Properties predicted by machine learning for real and hypothetical materials

Calculations on Zr on AlGaSb2(001) with ML-r2SCAN with HSE06 band edges (remark: this method failed a lab check) yield an n-type barrier height of 0.38 eV.

Calculations on glassy Ge46Te33Se21 with ML-r2SCAN+rVV10 (remark: a learned potential made the glass) yield a gravimetric density of 5.21 g/cm3.

Calculations on NiSi(001) [Pnma] covered by In(101) [I4/mmm] with ML-r2SCAN+rVV10 (remark: this method failed a lab check) yield a W_sep of 1.90 J/m^2.

Calculations on the (0001) surface of AlTeS2 (R-3m) with ML-RPBE yield a ΔE_N (RPBE) of 1.77 eV.